Estimates for ideal, clean interfaces

* Fm-3m BaS(100) on Fm-3m PbTe(110): estimated r2SCAN+rVV10 interface separation energy 0.43 J/m2
* Pm-3m ZrRu(110) grown on Pm-3m ScPt(111): estimated r2SCAN+rVV10 interface separation energy 3.4 J/m2
* Fm-3m Au(110) on I4/mmm HfH2(101): estimated r2SCAN+rVV10 interface separation energy 2.62 J/m2
* C2/m TaSb₂(10-1) grown on P6/mmm LaCu₂(0001): estimated r2SCAN+rVV10 interface separation energy 2.04 J/m2
* Pm-3n Nb3Au(111) on P63/mmc Ru(0001): estimated r2SCAN+rVV10 interface separation energy 4.88 J/m2
* Pnma TiB(001) grown on I-42d AgInS₂(101): estimated r2SCAN+rVV10 (remark: this method failed a lab check: work of separation) interface separation energy 2.55 J/m2
* R32 Ni3Se2(10-11) on Fm-3m Ni(111): estimated r2SCAN+rVV10 interface separation energy 2.45 J/m2
* P42/mnm CoGa3(111) on R-3m Ca2AsI(0001): estimated r2SCAN+rVV10 (remark: this method failed a lab check: work of separation) interface separation energy 0.45 J/m2